1. PaHBr3Cl3 [P2_1]: ML-hybrid DFT (HSE06) predicted energy gap 3.42 eV
2. InAlP (In content 62.5%)/Si0.21875Ge0.6875Sn0.09375 heterojunction on Al0.8125Ga0.1875As(001): ML-HSE06 + SOC (remark: this method failed a lab check) E_c(Si0.21875Ge0.6875Sn0.09375) - E_c(In0.625Al0.375P) -0.25 eV
3. KTaO3/PbSn0.5Ti0.5O3 heterojunction on AgNbO3(001): an ML model of a dielectric-dependent hybrid + SOC (remark: this method failed a lab check) E_v(KTaO3) - E_v(PbSn0.5Ti0.5O3) -1.04 eV
4. Mn4OsIr2Al (010) surface [Pmm2]: ML-DFT (r2SCAN) surface energy per unit area 2.27 J/m2
5. AgCuVO4 [I-4]: ML-DFT (r2SCAN) conduction-band effective mass 6.3 m₀
6. BeIn6Se3S5 [C2]: ML-DFT (r2SCAN) static dielectric constant 11.7
7. amorphous As0.65S0.28Sb0.07: an ML model of a learned potential mass density 4.03 g/cm3
8. AgHgBiF6 [P3]: ML-DFT (r2SCAN) predicted energy gap 2.31 eV
9. NiRh2 [Cmcm]: ML-DFT (r2SCAN) free-carrier plasma frequency 5.11 eV
10. bilayer SnPO3F: ML-r²SCAN+rVV10 (remark: this method failed a lab check) energy per unit area required to separate the layers 0.312 J/m2
11. ThCo2Pb2 (103) surface [I4/mmm]: ML-DFT (r2SCAN) E_vac − E_F 3.93 eV
12. amorphous Ge49B32Si19 oxide: ML-r²SCAN+rVV10 (remark: a learned potential made the glass) E_form -2.19 eV/atom